According to ML-r2SCAN+rVV10, LiYGe$_{2}$Se$_{4}$(201) surface [Cm] (from the bulk band edges) has an ionization potential of 4.8 eV.
According to ML-r2SCAN, the (0001) surface of Sr3CdPtO6 [R-3c] (from the bulk band edges) has an ionization potential of 4.2 eV.